Estimates, from a fitted model

For each compound: ML-estimated lattice constant a [Å]; ML-estimated polycrystalline bulk modulus [GPa]
AsBa2Cl (No. 166) is 4.762 28.3
Cr1.1SbPd4.9 (No. 123) is 4.027 150
Ni0.8Pt0.2 (Fm-3m) is 3.974 203
iridium boride Ir2B (No. 225) is 5.163 334
B8Na3O27Pr9 (No. 189) is 9.90 107
praseodymium palladium germanide Pr2Pd2Ge (No. 127) is 7.67 81
As2Nd2O2Si (No. 164) is 4.942 87
cerium titanium silicide CeTiSi (No. 129) is 4.102 66
Ba3SbSi (No. 148) is 8.03 29.2
SrMnC2 (R-3m) is 4.250 95
calcium tungsten oxide Ca4W2O (No. 227) is 9.84 68
MgMnW3O8 (P63mc) is 5.547 164
NdRh3Si (No. 221) is 4.310 154
iron oxide Fe3O (No. 182) is 4.737 144
cerium ruthenium phosphide CeRu2P2 (No. 129) is 3.988 119
Ti3Sn0.68Ge0.32C2 (P63/mmc) is 3.069 171